We used a machine-learned model to estimate what the named method would give for every value below; these are not calculations or measurements. Some random noise has been added.

Our estimated r²SCAN estimate of the solute segregation energy (energy with the dopant at its preferred interface site less that with it in the semiconductor) for interstitial nickel at the Zn/Si(111) interface (remark: an idealized interface) is about -1.55 eV.
Estimated HSE | Cd on Si's site next to Mg on Si's site in zinc-blende SiGe (F-43m, an ordered alloy) | association energy (> 0 is attractive) for neutral pair from neutral constituents | about 0.5 eV
Note on an interstitial sulfur atom at the buried interface of Tl-covered Ge(001) (remark: an idealized interface): dopant segregation energy with estimated r²SCAN is about -2.6 eV.
Applied to Cu on Si's site next to Pt on Ge's site in zinc-blende SiGe (F-43m, an ordered alloy), estimated HSE gives the binding energy (neutral defects, positive = bound) as about 0.5 eV.
The estimated HSE result for the attachment energy (one extra neutral interstitial joining a neutral cluster, positive if bound) of a single tantalum interstitial added to the vacancy-dopant cluster P2V in diamond-cubic Ge (Fd-3m) is 3.56 eV.
At the estimated HSE level, the pair binding energy for neutral defects (positive means attraction) for Zr at an interstitial site complexed with Hf at the Zn position in wurtzite zinc oxide is -0.4 eV.
The estimated HSE number for the pairing energy for neutral defects (> 0 is attractive) of interstitial B next to interstitial Pt in CaF2 (Fm-3m) is about 4.15 eV.
The table lists the estimated r²SCAN interfacial segregation energy for a single palladium interstitial in the interfacial region of TaB/SiGe(110) (remark: an idealized interface) as about -1.2 eV.
As for the Mo/Si(001) heterointerface hosting interstitial lithium (remark: an idealized interface), the segregation energy with estimated r²SCAN comes out at -0.6 eV.
Within estimated r²SCAN, the segregation energy (minimum dopant energy over interface sites minus its energy within the semiconductor) for the a-AlLaO₃/Ge(001) interface with interstitial manganese (remark: an idealized interface; a learned potential made the glass) comes to -1.1 eV.
We consider Zn on Sn's site next to interstitial Ag in rutile SnO2 (P42/mnm), for which the estimated HSE binding energy (positive if they attract) (between neutral defects) is 3.8 eV.
For a vacancy whose nearest neighbours include one Be and three Mg in silicon (remark: all defects neutral), we find the estimated HSE overall binding energy to be about 6.25 eV.
For Cl_Se-N_Se in ZnSe, the pairing energy (positive = bound) for neutral pair from neutral constituents expected from estimated HSE is 2.4 eV.
For reference, the estimated r²SCAN+rVV10 work of adhesion (energy per area to part the interface into relaxed surfaces, leaving the impurity where the energy is lower) for In(101) deposited over 1.3e15 hydrogen atoms per square centimetre on lithium niobate-structured LiNbO₃(112̄0) (remark: this method failed a lab check: a work of adhesion's change between two substrates) is about 0.38 J m⁻².
Here the interfacial work of separation (both surfaces relaxed, impurity retained by the one that binds it more strongly) for Cu(111) bonded to molybdenum disilicide-structured WSi₂(001) with fluorine at an areal density of 7.3 nm^-2 in between (remark: this method has passed no lab check, and failed one on pairs that react) is given by estimated r²SCAN+rVV10 as about 0.3 J m⁻².
Method: estimated r²SCAN; property: minimum segregation energy (interface minus semiconductor interior, at the most favourable site); structure: a single indium atom replacing Si at the interface that Si(001) forms with LaSn₃ (remark: an idealized interface); value: about -1.76 eV.
The relaxed work of separation (impurity left on the energetically preferred surface) that estimated r²SCAN+rVV10 assigns to W(110) on rock salt-structured ZrN(001) with 9.5e14 fluorine atoms per square centimetre trapped beneath the film (remark: this method has passed no lab check, and failed one on pairs that react) is about 0.96 J m⁻².
Within estimated HSE, the stepwise interstitial binding energy for a monovacancy with four Ga substituted in its first shell in diamond cubic Si (Fd-3m) with the H_i defect attached (remark: all defects neutral) comes to 1.8 eV.
